# Estimates from a network trained on simulations for possibly hypothetical materials (not first-principles results)

[ML-r2SCAN] cubic Sc3S4 [I-43d]: resistivity at 300 K = 192 μΩ cm
[ML-r2SCAN] orthorhombic Ca3Al7Ga2As2 [Cmcm]: resistivity at 300 K = 42.4 μΩ cm
[ML-PBEsol+SOC] cubic Co2Ni2Ir6PtRh [Fm-3m]: resistivity at 300 K = 20.4 μΩ cm
[ML-PBEsol] tetragonal Y8Sc16Mn3 [P4/nmm]: resistivity at 300 K = 176 μΩ cm
[ML-PBEsol] trigonal LuZr2N3 [P-3m1]: resistivity at 300 K = 13.4 μΩ cm
[ML-r2SCAN] rhombohedral Sc2MgN [R-3m]: resistivity at 300 K = 33.4 μΩ cm
[ML-r2SCAN] GaGe [Pm-3m]: resistivity at 300 K = 13.8 μΩ cm
[ML-r2SCAN] cubic K3LaTa4O12 [Im-3]: resistivity at 300 K = 18.6 μΩ cm
[ML-r2SCAN] trigonal Zr2Pd4ZnAl [P-3m1]: resistivity at 300 K = 30.0 μΩ cm
[ML-r2SCAN] orthorhombic Ca2AuIn3 [Pmm2]: resistivity at 300 K = 24.1 μΩ cm
[ML-r2SCAN] trigonal Ni2Ga3 [P-3m1]: resistivity at 300 K = 7.5 μΩ cm
[ML-PBEsol] tetragonal MgLi5Te2 [I4/mmm]: resistivity at 300 K = 25.1 μΩ cm
[ML-PBEsol] EuPd [Pm-3m]: resistivity at 300 K = 12.2 μΩ cm
[ML-r2SCAN] hexagonal V2MoN3 [P-62m]: resistivity at 300 K = 11.6 μΩ cm
[ML-r2SCAN] rhombohedral MgIn3B13 [R32]: resistivity at 300 K = 24.4 μΩ cm
[ML-r2SCAN] tetragonal Pd5CuGa2 [P4/mmm]: resistivity at 300 K = 7.7 μΩ cm
[ML-r2SCAN] rhombohedral Ti8C3N5 [R-3m]: resistivity at 300 K = 16.2 μΩ cm
[ML-PBEsol] LiSbAsRhW2 [I-4m2]: resistivity at 300 K = 40.1 μΩ cm
[ML-r2SCAN] cubic MgAg2 [Fd-3m]: resistivity at 300 K = 5.4 μΩ cm
[ML-r2SCAN] hexagonal Ti7MnCo10B6 [P-6]: resistivity at 300 K = 67 μΩ cm
[ML-PBEsol] tetragonal NaNiGa2Sc4 [P4/mmm]: resistivity at 300 K = 49 μΩ cm
[ML-PBEsol] TbZrPt6 [P4/mmm]: resistivity at 300 K = 10.8 μΩ cm
[ML-r2SCAN] V9W [P4/m]: resistivity at 300 K = 41.4 μΩ cm
[ML-r2SCAN] triclinic LaFeSi2 [P-1]: resistivity at 300 K = 93 μΩ cm